alpha-CaCl$_{2}$·4H$_{2}$O; ML-r²SCAN; isochoric specific heat capacity (298 K) 1.1 J g⁻¹ K⁻¹
RhSbS$_{4}$ [#65]; ML-r²SCAN; isochoric specific heat capacity (298 K) 0.38 J g⁻¹ K⁻¹
Ca2MnSe3 [Fm-3]; ML-r²SCAN; isochoric specific heat capacity (298 K) 0.38 J g⁻¹ K⁻¹
PoTe3S6O2 [P212121]; ML-r2SCAN+rVV10; isochoric specific heat capacity (298 K) 0.33 J g⁻¹ K⁻¹